Estimates, from a fitted model

For each compound: ML-estimated band gap [electron volts]; ML-estimated hardness [GPa]; ML-estimated Debye temperature θ_D [K]; ML-estimated volume modulus [GPa]; ML-estimated melting point [K]
Li2NaGdBr6 = 4.69 0.80 177 21.6 794
monoclinic NdFe₇O₁₂ (neodymium iron oxide) [C2/m, No. 12] = 1.92 9.3 545 192 1732
SbRhTeO6 = 2.21 7.8 387 110 1299
Al₀.₇In₀.₃As (aluminum indium arsenide) = 2.02 5.00 329 71 1487
CdSiSeS2 = 2.87 2.20 234 35.8 1145
tetragonal Zn₀.₆₁Cd₂.₃₉P₂ (zinc cadmium phosphide) [P4₂/nmc, No. 137] = 0.80 2.56 239 66 1119
KTmSiSe0.04S3.96 = 3.42 2.49 246 30.5 1339
Zn₀.₉₉Sr₀.₀₁O (zinc strontium oxide) = 3.26 4.52 418 139 2121
Sr1.8Ca0.2TiO4 = 3.56 7.4 513 135 2031
Ba₀.₈Zn₀.₂SiAs₂ = 1.15 5.4 271 54 1424
Na₃AsSe₄ = 2.06 0.95 180 22.9 824
RbSmGeS₄ = 3.14 2.19 213 25.8 1288
NaCoSnS₄ (sodium cobalt tin sulfide) = 1.44 2.04 247 37.3 1008
Ba0.95Sr0.05GdCuSe3 = 1.97 2.17 218 49.7 1518
K₂AgBiBr₂.₉I₃.₁ = 2.06 0.65 126 19.4 735
AlP0.9Sb0.1 [F-43m] = 2.05 6.8 483 86 2067
NdInOSe₂ = 1.72 3.00 231 71 1442
EuCoO₃ perovskite = 1.27 10.6 440 177 1855
PrTiNi₆AsO₁₂ = 2.63 9.3 524 174 1793
NaTi₂S₁₀P = 1.68 1.93 246 20.9 816
Pb₀.₅₁Ge₀.₄₉Se = 0.79 0.99 165 38.9 920
K₆Cu(WO₅)₂ = 2.47 3.30 273 43.5 1185
Zr₀.₈₅Ti₀.₁₅S₃ (zirconium titanium sulfide) = 1.73 3.25 302 44.8 1456
tetragonal YV₀.₈₅Sb₀.₁₅O₄ [I4₁/amd, No. 141] = 3.62 6.4 463 130 2044